Predictions of a model fitted to DFT for materials that may not exist:

ML-r2SCAN+rVV10 run on SrLa3Ga8Si6Ge2As8 (C2/c) finished: predicted band gap = 0.00 eV
ML-r2SCAN+rVV10 run on a-Ti0.58Al0.42O0.895N0.597 (remark: a learned potential made the glass) finished: mass density (ρ) = 3.77 g cm⁻³
an ML model of the study of adsorption in HSE06+D4 (starting from r2SCAN's structures) run on NbMo7Si16 (P4/mmm), (110) surface finished: H adsorption energy (HSE06+D4) = -0.49 eV
ML-r2SCAN+rVV10 with HSE06 band edges run on palmierite-type Ba3V2O8(0001) covered by cubic Si(111) finished: hole barrier from Si into Ba3V2O8 = 0.78 eV
ML-r2SCAN+rVV10 run on hexagonal Hf(0001) deposited on cubic GaAs(100), coincidence cell 2 (remark: this method failed a lab check) finished: ideal work of separation = 3.19 J m⁻²
ML-r2SCAN+rVV10 run on amorphous As64B36 oxynitride with 31% N (remark: a learned potential made the glass) finished: Young's modulus E = 61 GPa
ML-r2SCAN+rVV10 with HSE06 band edges run on cubic V3Sn(110)/rhombohedral Sb2Te3(0001) (remark: this method failed a lab check) finished: n-type Schottky barrier height = -0.05 eV
ML-r²SCAN run on La4IrAu (P2_1/m) finished: predicted band gap = 0.00 eV